Neural-network predictions for possibly hypothetical materials (not first-principles results)

Mg5AgSn4 [Pc, #7] was studied in ML-r²SCAN, where its estimated band gap equals 0.00 eV. Within ML-r²SCAN+rVV10, PSe3Cl [P2_1, #4] is found to have an estimated band gap of 1.79 eV.